Surrogate-model predictions

Within ML-estimated hybrid DFT (HSE06), Ag on Ga's site next to F on As's site in zinc-blende GaAs (F-43m) is found to have an association energy for neutral pair from neutral constituents (positive = bound) of 2.88 eV. A chromium interstitial defect neighboring substitutional tin in cubic diamond (C) was studied in estimated hybrid DFT (HSE06), where its association energy for (Sn_{C}–Cr_{i})⁺² from Sn_{C}⁰ + Cr_{i}⁺² (positive = bound) equals 0.77 eV. A fluorine interstitial defect neighboring substitutional calcium on the zinc site in InGaZnO4 (indium gallium zinc oxide) (P2/m, No. 10) (modeled as an ordered alloy) was studied in ML-predicted hybrid DFT (HSE06), where its association energy for (Ca_{Zn}–F_{i})⁰ from Ca_{Zn}⁰ + F_{i}⁰ (positive = bound) equals 0.58 eV. A beryllium interstitial defect neighboring substitutional molybdenum on the hafnium site in monoclinic HfO2 was studied in ML-estimated hybrid DFT (HSE06), where its association energy for (Mo_{Hf}–Be_{i})⁻¹ from Mo_{Hf}⁻¹ + Be_{i}⁰ (positive = bound) equals 0.6 eV. Within surrogate hybrid DFT (HSE06), Zn on Si's site next to a vacancy of Si in β-Si3N4 (P63/m) is found to have an association energy for neutral pair from neutral constituents (positive = bound) of 1.8 eV. Fe on Al's site next to Fe on Al's site in wurtzite AlN (P63mc) was studied in ML-predicted hybrid DFT (HSE06), where its association energy for neutral pair from neutral constituents (positive = bound) equals 0.2 eV. Within estimated hybrid DFT (HSE06), substitutional lithium on the zirconium site neighboring substitutional gallium on the zirconium site in ordered Hf0.5Zr0.5O2 (Pc, No. 7) (modeled as an ordered alloy) is found to have an association energy for (Ga_{Zr}–Li_{Zr})⁻¹ from Ga_{Zr}⁻¹ + Li_{Zr}⁰ (positive = bound) of 0.91 eV. Within ML-hybrid DFT (HSE06), an oxygen interstitial neighboring an aluminum interstitial in alpha-Al2O3 is found to have an association energy for n-type limit, E_F = E_c (positive = bound) of 1.13 eV. Within ML-predicted hybrid DFT (HSE06), a vanadium interstitial defect neighboring substitutional iron in Si is found to have an association energy for (Fe_{Si}–vanadium_{i})⁺¹ from Fe_{Si}⁰ + vanadium_{i}⁺¹ (positive = bound) of 0.73 eV. Interstitial K next to interstitial N in wurtzite GaN (P63mc) was studied in surrogate hybrid DFT (HSE06), where its association energy for (K_{i}–N_{i})⁰ from K_{i}⁺¹ + N_{i}⁻¹ (positive = bound) equals 1.2 eV. Within surrogate hybrid DFT (HSE06), a vacant carbon site neighboring substitutional sodium on the carbon site in 4H-SiC is found to have an association energy for (Na_{C}–Va_{C})⁺³ from Na_{C}⁺¹ + Va_{C}⁺² (positive = bound) of 1.84 eV. A hydrogen interstitial defect neighboring an iron interstitial defect in rutile TiO2 was studied in estimated hybrid DFT (HSE06), where its association energy for neutral pair from neutral constituents (positive = bound) equals 0.05 eV.